Estimated by a model fitted to DFT

At the ML-r²SCAN+rVV10 level, hexagonal TiB2 (10-11)/orthorhombic ScAlN2 (010) [wurtzite (10-10)] (remark: this method failed a lab check: work of separation) shows a work of separation of 2.43 J m-2. At the ML-r²SCAN+rVV10 level, tetragonal V8N (110)/NaCl-type LiI (100) (remark: this method failed a lab check: work of separation) shows a work of separation of 0.89 J m-2. According to ML-r²SCAN+rVV10, the Ir (001)–TiSi (110) (FeB structure) interface (remark: this method has passed no lab check, and failed one on pairs that react) has a work of separation of 4.81 J m-2. At the ML-r²SCAN+rVV10 level, orthorhombic SrZnO2 (001)/rhombohedral Ba2NF (0001) shows a work of separation of 1.34 J m-2. According to ML-r²SCAN+rVV10, hexagonal Co (10-11)/cubic CuBr (110) (remark: this method failed a lab check: work of separation) has a work of separation of 1.53 J m-2. At the ML-r²SCAN+rVV10 level, B2 TmTl (110)/tetragonal Cu2CdSiTe4 (001) (remark: this method failed a lab check: work of separation) shows a work of separation of 1.35 J m-2. According to ML-r²SCAN+rVV10, Mn5Si3-type Y5Si3 (10-10)/cubic NbO (100) has a work of separation of 2.97 J m-2. At the ML-r²SCAN+rVV10 level, Fm-3m Ni(100) on Pnma Ru2Si(100) shows a work of separation of 4.44 J m-2. According to ML-r²SCAN+rVV10, cubic TiN (100)/orthorhombic ZnCl2 (010) (remark: this method failed a lab check: work of separation) has a work of separation of 0.69 J m-2. According to ML-r²SCAN+rVV10, CsCl-type TiTc (110)/B1 LuN (100) (remark: this method failed a lab check: work of separation) has a work of separation of 2.03 J m-2. At the ML-r²SCAN+rVV10 level, Pm-3m HfRu(110) on Fd-3m LaRh2(111) shows a work of separation of 3.26 J m-2. According to ML-r²SCAN+rVV10, Pm-3m MgAu(111) on P42/mnm SnO2(110) (remark: this method failed a lab check: work of separation) has a work of separation of 1.83 J m-2. At the ML-r²SCAN+rVV10 level, NaCl-type GdSb (100)/rhombohedral NaNO3 (11-20) (remark: this method failed a lab check: work of separation) shows a work of separation of 1.01 J m-2. At the ML-r²SCAN+rVV10 level, Pm-3n V3Sn(111) on I41/amd YPO4(100) (remark: this method failed a lab check: work of separation) shows a work of separation of 1.32 J m-2. At the ML-r²SCAN+rVV10 level, tetragonal Ti5Se4 (100)/monoclinic MoTe2 (001) shows a work of separation of 0.38 J m-2. At the ML-r²SCAN+rVV10 level, face-centered cubic Au (111)/cubic YIr2 (111) shows a work of separation of 3.35 J m-2. According to ML-r²SCAN+rVV10, orthorhombic Hf3AlN (001)/tetragonal SrCu2O2 (100) (remark: this method failed a lab check: work of separation) has a work of separation of 2.31 J m-2. According to ML-r²SCAN+rVV10, Fm-3m Ca(111) on Pbcn Mo2C(101) has a work of separation of 2.44 J m-2. According to ML-r²SCAN+rVV10, cubic CoSi2 (111)/hexagonal NiSb (0001) has a work of separation of 4.08 J m-2. According to ML-r²SCAN+rVV10, Pm-3m Sr3BiN(110) on Fm-3m LiBr(100) has a work of separation of 0.39 J m-2. According to ML-r²SCAN+rVV10, P6/mmm TiB2(0001) on P63/mmc Zn(0001) has a work of separation of 3.37 J m-2. According to ML-r²SCAN+rVV10, hexagonal MnAs (10-10)/cubic YPd3 (100) has a work of separation of 2.44 J m-2. At the ML-r²SCAN+rVV10 level, CoAl(110) on YSi(111) (CrB structure) (remark: this method has passed no lab check, and failed one on pairs that react) shows a work of separation of 2.72 J m-2. According to ML-r²SCAN+rVV10, P21/c Pd7Se2(001) on Pm-3n Nb3Sn(100) has a work of separation of 4.38 J m-2.